According to ML-r2SCAN meta-GGA, In$_{2}$B$_{3}$Si (P3, trigonal) has an intrinsic resistivity at 300 K of 11 μΩ·cm. According to ML-r2SCAN meta-GGA, a neutral O vacancy in Mg$_{6}$O$_{13}$ (Fmmm, orthorhombic) (O-rich) has an E$_{f}$ of 0.3 eV.